Calculated results with some random noise added

We ran approximate HSE06 hybrid DFT on the complex formed by As at the Ge position and Ga at the Ge position in rutile GeO₂ in P4₂/mnm, No. 136 and found that its binding energy (positive if they attract) (As_Ge(+1) + Ga_Ge(-1) → As_Ge–Ga_Ge(0)) is 0.15 eV.
When the complex formed by Mo at the In position and F in an interstitial position in c-In₂O₃ is calculated with approximate HSE06 hybrid DFT (remark: F_i can rearrange into a lower defect), the binding energy (positive if they attract) (Mo_In(+1) + F_i(-1) → Mo_In–F_i(0)) is 0.79 eV.
When the complex formed by Ge at the Zr position and Mg at the Zr position in monoclinic ZrO₂ in P2₁/c, No. 14 is calculated with approximate HSE06 hybrid DFT, the binding energy (positive if they attract) (Ge_Zr(0) + Mg_Zr(-2) → Ge_Zr–Mg_Zr(-2)) is 0.38 eV.
We ran approximate HSE06 hybrid DFT on the complex formed by F at the O position and H in an interstitial position in monoclinic ordered Hf₀.₅Zr₀.₅O₂ in Pc, No. 7 (alloy with ordered site occupancy) and found that its binding energy (positive if they attract) (F_O(+1) + H_i(+1) → F_O–H_i(+2)) is -0.2 eV.
We ran approximate HSE06 hybrid DFT on I on Te's site next to a vacancy of Cd in zinc-blende CdTe in F-43m and found that its binding energy (positive if they attract) (I_Te(+1) + v_Cd(0) → I_Te–v_Cd(+1)) is 0.34 eV.
When the complex formed by Mg at the Si position and P at the C position in 4H-SiC is calculated with approximate HSE06 hybrid DFT, the binding energy (positive if they attract) (between neutral defects) is 3.1 eV.
We ran approximate HSE06 hybrid DFT on the complex formed by O at the S position and Re at the Mo position in 2H-MoS₂ in P6₃/mmc, No. 194 (remark: the donor level of Re_Mo is probably too deep) and found that its binding energy (positive if they attract) (Fermi level at the conduction band's bottom) is -0.22 eV.
We ran approximate HSE06 hybrid DFT on the complex formed by Y at the Ti position and Y at the Ti position in anatase TiO₂ and found that its binding energy (positive if they attract) (between neutral defects) is 0.29 eV.